At the ML-r2SCAN+rVV10 level, double-layer TaBi₂Te₃ (remark: this method failed a lab check) shows a W_sep of 0.341 J/m2.

According to ML-r2SCAN+rVV10, bilayer SeI2 (remark: this method failed a lab check) has a W_sep of 0.226 J/m2.